Predictions of a model fitted to DFT for possibly hypothetical materials

ML-r2SCAN gives Ag₂BeSe₄Si (Pca2₁) an effective mass of holes in the c direction of 1.38 m_e.

ML-r2SCAN predicts that LiMnSe (Pnma) has an effective mass of holes in the c direction of 2.56 m_e.

ML-r²SCAN+rVV10 predicts that BaMg₂P₂ (Pmmn) has an effective mass of holes in the c direction of 0.98 m_e.

ML-r²SCAN+U+rVV10 gives Br₈Lu₂Rb (Cmc2₁) an effective mass of holes in the c direction of 2.76 m_e.

ML-r2SCAN predicts that BaSi(BO3)2 (R-3) has an effective mass of holes in the c direction of 6.0 m_e.

ML-r2SCAN predicts that BaSrIn2Se5 (Cmcm) has an effective mass of holes in the c direction of 1.26 m_e.

ML-r2SCAN predicts that TlRu(SO4)2 (P2/c) has an effective mass of holes in the c direction of 6.9 m_e.

ML-r2SCAN predicts that KLa₂O₆Ta (R3) has an effective mass of holes in the c direction of 10.7 m_e.